Surrogate-model predictions for materials that may not exist (not simulated directly):

Task: estimate the ML-r2SCAN+rVV10 with HSE06 band edges result for cubic CdSe(110) contacted by tetragonal TaO₂(100) (remark: this method failed a lab check).
Answer: n-type Schottky barrier height -0.3 eV

Q: What does ML-DD-RSH-CAM give for cobalt substituting for cadmium (Co_Cd) in Na₁₄Cd₂O₉ [P3̄] (remark: further charges may be stable)?
A: The (0/+) CTL above the VBM is 3.1 eV.